These calculated values have been blurred a little, so none is exact

Formula & Symmetry & System & Method & Migration barrier within the (0 0 1) plane [eV] \\
\hline
SiC & P63mc & Ge migration by the interstitial mechanism, 4H, charge +2 & approximate hybrid DFT (HSE06) & 1.67 \\